At the ML-r²SCAN+U level, tetragonal Tl4Mo3OF12 (I-4) shows a B_0 of 36.7 GPa.
At the ML-DFT-r2SCAN level, HfNiGe (R3) shows a rigidity modulus of 88 GPa.
According to ML-DFT-r2SCAN, a neutral V(W) center in triclinic zinc tungstate (P-1) (W-rich) has an E_f of 12.89 eV.
According to ML-DFT-r2SCAN, Cu as a dilute alloying solute in hexagonal nickel (P6_3/mmc) has an enthalpy of solution from the pure element of 0.14 eV.
At the ML-DFT-r2SCAN level, cubic La10Zn3Te3 (Pn-3m) shows a B_0 of 44.8 GPa.
At the ML-DFT-HSE06 level, orthorhombic LaMgInSe3 (Cmcm) shows a predicted bandgap of 2.25 eV.
At the ML-DFT-r2SCAN level, a neutral V(H) center in trigonal KBa2C12H3 (P-3m1) (H-rich) shows an E_f of 1.33 eV.
At the ML-DFT-r2SCAN level, CrSi on Ga2AsP(110) shows an interface energy of 1.75 J m-2.
At the ML-HSE06+SOC level, Al0.5Ga0.5Sb/GaAs0.875Sb0.125 on GaSb(001) (remark: this method failed a lab check) shows a VBO (Al0.5Ga0.5Sb relative to GaAs0.875Sb0.125) of -0.06 eV.
According to ML-r²SCAN with HSE06's shift, amorphous Hf27.7Al4.3Sc3.5O59.3N5.2 (remark: a learned potential made the glass; this method failed a lab check) has a predicted E_g (Tauc) of 4.52 eV.
According to ML-DFT-r2SCAN, the (001) surface of orthorhombic LaAu6Cu6 (Immm) has a surface energy σ of 1.13 J m-2.
At the ML-DFT-r2SCAN level, amorphous Al64Ge36 oxynitride with 19% N (remark: a learned potential made the glass) shows a predicted band gap (tail states included) of 3.06 eV.
At the ML-DFT-r2SCAN level, Tl solute in W at 800 K shows an intergranular segregation free energy of -1.86 eV.
According to ML-r²SCAN with hybrid band edges, an a-Al0.7Hf0.3ON0.43 gate dielectric on 4H-SiC (remark: a learned potential made the glass; this method failed a lab check) has an electron tunneling barrier of 0.62 eV.
At the ML-r²SCAN+rVV10 level, monoclinic Hg6Sb2SeO5 (P2_1) shows a CBM effective mass of 0.53 m_0.
According to ML-r²SCAN+rVV10, amorphous Sn17W18Te65 (remark: a learned potential made the glass) has a mass per unit volume of 6.62 g/cm^3.
At the ML-r²SCAN+rVV10 level, monoclinic niobium tetraiodide (C2/m) shows a CBM effective mass of 1.57 m_0.
According to ML-r²SCAN+rVV10, a Th(100)/Ca2SnO4(010) junction (remark: this method failed a lab check) has an ideal work of separation (W_sep) of 3.72 J m-2.
At the ML-r²SCAN+rVV10 with HSE06 band edges level, the BeO(10-10)/PtS2(0001) heterojunction shows a VBO (BeO relative to PtS2) of -2.48 eV.
According to ML-r²SCANh, monoclinic K3Y6ZrNi4O15 (C2/m) (remark: without LO-TO splitting) has a maximum zone-center phonon frequency (no LO-TO splitting) of 674 cm^-1.
According to ML-DFT-HSE06, a Sb(As) center in monoclinic arsenic telluride (C2/m) (remark: further charges may be stable) has an acceptor ionization energy (0/−) of 0.65 eV.
According to ML-DFT-r2SCAN, the (10-10) surface of trigonal Ca6N3HI2 (P-3m1) has an E_ads(H) from r2SCAN of -0.49 eV.
At the ML-DFT-r2SCAN level, BaP2TeO8 (C2/m) shows a hole effective mass of 4.0 m_0.
At the ML-DFT-r2SCAN level, a dilute Si solute in Ir (Fm-3m) shows an enthalpy of solution from the pure element of -0.43 eV.
According to ML-DFT-HSE06, hexagonal Ce2HSb2F (P-6m2) has a predicted bandgap of 0.49 eV.
According to ML-r²SCAN+rVV10, a neutral V(Te) center in tetragonal Mg5Al2Te8 (I-4m2) (Te-rich) has an E_f of 2.94 eV.
According to ML-r²SCAN with hybrid band edges, an a-Y0.8Sr0.2O1.4 gate dielectric on 1L-MoS2 (remark: a learned potential made the glass; this method failed a lab check) has an electron tunneling barrier of 3.45 eV.
According to ML-r²SCAN+rVV10 with HSE06 band edges, an Al(Se) center in monoclinic Ag2In2TeSe3 (C2) (remark: further charges may be stable) has a transition level ε(+/0) measured from the VBM of 0.58 eV.
At the ML model of a dielectric-dependent hybrid+SOC level, LaY0.25Lu0.75O3/BaSnO3 on CaZr0.75Ti0.25O3(001) (remark: this method failed a lab check) shows a CBO (BaSnO3 relative to LaLu0.75Y0.25O3) of -3.92 eV.
At the ML-RPBE level, the (001) surface of monoclinic Sc4SiSe2S (P2/m) shows a RPBE-calculated hydrogen adsorption energy ΔE_H* of -0.19 eV.
According to ML-DD-RSH-CAM, an Al(C) center in triclinic Si39C41 (P1) (remark: further charges may be stable) has a transition level ε(+/0) measured from the VBM of 1.24 eV.
At the ML-r²SCAN+U level, orthorhombic GaAs3O6 (Cmc2_1) shows a formation energy per atom of -1.39 eV atom⁻¹.